Surrogate-model predictions

formula  functional  interface separation energy [J/m²]
Pnnm FeSe2(010) on Fm-3m RbCl(100)  ML-predicted r2SCAN+rVV10  0.25
Pm-3m TmIn3(100) on Pmmn Ag3Sn(001)  ML-predicted r2SCAN+rVV10  1.72
hexagonal BaAgP(0001)/tetragonal LaCuOSe(100)  ML-predicted r2SCAN+rVV10  0.84
full-Heusler Co₂MnAl(110)/D8m W₅Si₃(110)  ML-predicted r2SCAN+rVV10  4.37